Estimates from a network trained on simulations (not simulated directly):

Within ML-hybrid DFT (HSE06), K on Ba's site in Ba2MgSi2O7 (P-421m) (remark: further charges may be stable) is found to have a transition level ε(0/-1) measured from the VBM of 0.7 eV.